Surrogate-model predictions

Calculations on Fd-3m LaRh2(111) on P63/mmc BaNiO3(10-10) with surrogate r2SCAN+rVV10 (remark: this method failed a lab check: work of separation) yield a work of interfacial separation of 2.72 J m⁻².
With surrogate r2SCAN+rVV10, we obtain for a trigonal tellurium (10-10)/tetragonal copper gallium sulfide (110) stack a work of interfacial separation of 0.25 J m⁻².
With surrogate r2SCAN+rVV10, we obtain for Al3Sc(111) on TiAl-ended Ti3AlN(001) (antiperovskite structure) (remark: this method has passed no lab check, and failed one on pairs that react) a work of separation (WoS) of 2.51 J m⁻².
Calculations on Fm-3m Rh(111) on Pm-3m ThRh3(110) with surrogate r2SCAN+rVV10 yield a work of interfacial separation of 4.24 J m⁻².